{"formula": "a-Ge20Si19Te61", "xc": "ML-r2SCAN+D3", "remark": "a learned potential made the glass", "formation energy [eV per atom]": 0.05}
{"formula": "cubic BaZrO3(100)/trigonal CaMg2N2(0001) heterojunction", "xc": "ML-r2SCAN+rVV10 with HSE06 band edges", "valence band offset E_v(BaZrO3) − E_v(CaMg2N2) [eV]": -2.40}
{"formula": "LiAg2Sn", "sg": "C2221", "xc": "ML-r2SCAN meta-GGA", "ΔE_f [eV per atom]": -0.17}
{"formula": "CoNbO4", "sg": "I41md", "case": "(110) surface", "xc": "ML-r2SCAN+U", "surface formation energy [J m⁻²]": 1.24}
{"formula": "La9Ti4B3Se6O18", "sg": "P21/c", "xc": "ML-HSE06 hybrid DFT", "optical dielectric constant": 5.00}
{"formula": "Ta2Si/Ga2AsP(110) metal-semiconductor junction", "xc": "ML-r2SCAN meta-GGA", "interface energy E_int [J m⁻²]": 1.34}
{"formula": "lithium aluminum molybdate(110)", "sg": "Pna21", "case": "from the bulk band edges", "xc": "ML-r2SCAN meta-GGA", "E_vac − E_VBM [eV]": 9.23}
{"formula": "a-Ga0.73Sr0.27O0.862N0.335", "xc": "ML-HSE06 hybrid DFT", "remark": "a learned potential made the glass", "predicted E_g including tail states [eV]": 3.25}